Compound & Space group & System & Method & Remark & (0/1−) charge transition level above the VBM [eV] \\
\hline
MgZnCd3Te2S3 & P-1 & Co on Zn's site & ML-r2SCAN+rVV10 with HSE06 band edges & further charges may be stable & 1.8 \\
Mg2GaSbN4 & Pmn21 & interstitial N & ML-r2SCAN with HSE06 band edges & further charges may be stable & 2.5 \\
tetragonal magnesium germanium nitride (MgGeN2) & I-42d, tetragonal & C_N center & ML-hybrid DFT (HSE06) & further charges may be stable & 2.0 \\
cubic strontium telluride (SrTe) & Fm-3m, cubic & Pb_Sr center & ML-r2SCAN+rVV10 with HSE06 band edges & further charges may be stable & 2.6 \\
hexagonal Be1 H7 K1 Os1 & P63mc, hexagonal & V_Os center & ML-r2SCAN with HSE06 band edges & further charges may be stable & 3.6 \\
Zn4BeS5 & I-4m2 & Hf on Be's site & ML-hybrid DFT (HSE06) & further charges may be stable & 3.6 \\
Zn3InGaO6 & R3m & Au on Ga's site & ML-r2SCAN with HSE06 band edges & further charges may be stable & 2.0 \\
grossular (Ca3Al2Si3O12) & - & Ni_Al center & ML-hybrid DFT (HSE06) & further charges may be stable & 1.8 \\
La3ScO6 & Cmc21 & O vacancy & ML-hybrid DFT (HSE06) & further charges may be stable & 5.0 \\
SrLaMgTaO6 & Pc & N on O's site & ML-r2SCAN with HSE06 band edges & further charges may be stable & 2.0 \\
cubic zirconium(IV) nitride (Zr3N4) & I-43d, cubic & Y_Zr center & ML-r2SCAN with HSE06 band edges & further charges may be stable & 0.0 \\
tetragonal Be2 P4 Si1 Sn1 & I-4, tetragonal & Al_Sn center & ML-hybrid DFT (HSE06) & further charges may be stable & 0.0 \\